A fitted model's guesses for materials that may not exist:

Task: estimate the ML-r2SCAN result for tetragonal Sr3Zr2O7 (space group I4/mmm, tetragonal) (remark: without LO-TO splitting).
Answer: highest Γ-point phonon frequency 722 cm-1

Q: What does ML-r²SCAN with HSE06 band edges give for a TaPd2 contact to boron phosphide (001) (remark: this method failed a lab check)?
A: The electron Schottky barrier is 1.3 eV.

Q: What does ML-r²SCAN+U give for monoclinic NaCrAs2O7 (space group C2, monoclinic)?
A: The bulk modulus is 100 GPa.

Task: estimate the ML-r²SCAN+rVV10 result for amorphous silicon boron zirconium oxide (B/(Si+B+Zr) = 0.46, Zr/(Si+B+Zr) = 0.07) (remark: a learned potential made the glass).
Answer: modulus of elasticity 44 GPa

Task: estimate the ML-HSE06 result for rhombohedral BaSr3Cr4Te8O4 (space group R-3, rhombohedral).
Answer: predicted bandgap 0.0 eV

Task: estimate the ML-r2SCAN result for ReSi on In2AsP(110).
Answer: interface energy 1.5 J/m2

Q: What does ML-HSE06 give for LaRh2GeSb (space group P4/nmm)?
A: The predicted bandgap is 0.0 eV.

Q: What does ML-r²SCAN with HSE06 band edges give for the Mn_{Th} defect in tetragonal ThZr3O8 (space group P-42m, tetragonal) (in the growth that favours it most) (remark: further charges may be stable)?
A: The energy of defect formation with the Fermi level at the gap centre is 0.8 eV.

Task: estimate the ML-r2SCAN result for tetragonal CaPdGa6(101) (space group P4/mmm, tetragonal).
Answer: WF 3.7 eV

Q: What does ML-rev-vdW-DF2 give for tetragonal Nb3MoTe2 (space group P4mm, tetragonal)?
A: The predicted bandgap is 0.0 eV.

Q: What does ML-r²SCAN+rVV10 give for dirhodium phosphide (110) [Fm-3m] on YMg(110) [Pm-3m], fit 4 (remark: this method failed a lab check)?
A: The separation work is 3.6 J/m2.

Q: What does ML-r²SCAN+U+rVV10 give for monoclinic MnGa2I8 (space group C2/m, monoclinic)?
A: The effective mass (holes) is 2.8 m0.

Task: estimate the ML-r2SCAN result for monoclinic Cr2VSiAs6(22-3) (space group C2, monoclinic).
Answer: surface formation energy 0.9 J/m2

Q: What does ML-r²SCAN+rVV10 give for amorphous silicon titanium niobium oxide (Ti/(Si+Ti+Nb) = 0.4, Nb/(Si+Ti+Nb) = 0.06) (remark: a learned potential made the glass)?
A: The density is 2.8 g/cm^3.

Q: What does an ML model of the study of a defect (r²SCAN, against HSE06's band edges) give for the Li_{i} defect in hexagonal Y3MnInS7 (space group P63, hexagonal) (remark: further charges may be stable)?
A: The formation energy of the defect with the Fermi level at mid-gap, under growth conditions that favour it is 0.7 eV.

Task: estimate the ML model of the study of adsorption in HSE06+D4 (starting from r²SCAN's structures) result for tetragonal LuInO3(100) (space group P42/n, tetragonal).
Answer: energy of adsorption of COOH from the D4-corrected HSE06 hybrid functional -0.6 eV

Q: What does ML-r2SCAN give for triclinic Na3Ti25As2O20 (space group P-1, triclinic)?
A: The predicted bandgap is 0.0 eV.

Task: estimate the ML-r2SCAN result for monoclinic Ca3RhBi3 (space group P2/m, monoclinic).
Answer: predicted bandgap 0.0 eV

Task: estimate the ML-r²SCAN with HSE06 band edges result for an YZn12 contact to silicon(110), with interfacial Se (remark: this method failed a lab check).
Answer: electron Schottky barrier 0.4 eV

Q: What does ML-r²SCANh give for triclinic CsThBe2Zn4SnP7 (space group P-1, triclinic) (remark: without LO-TO splitting)?
A: The highest Γ-point phonon frequency is 508 cm-1.

Q: What does ML-r²SCAN+rVV10 give for triclinic InMg3(BH4)8 (space group P-1, triclinic)?
A: The predicted bandgap is 4.4 eV.

Q: What does ML-r²SCAN+rVV10 give for magnesium iodide (0001) [P-3m1] on barium sulfide (100) [Fm-3m] (remark: this method failed a lab check)?
A: The separation work is 0.2 J/m2.

Q: What does ML-r2SCAN give for the Sb–Mg exchange defect in cubic MgSb3 (space group Pm-3m, cubic) (charge: 0)?
A: The close anti-site pair energy is 0.6 eV.

Task: estimate the ML-r²SCAN+U result for Fe4As2O9 (space group P321).
Answer: predicted bandgap 2.3 eV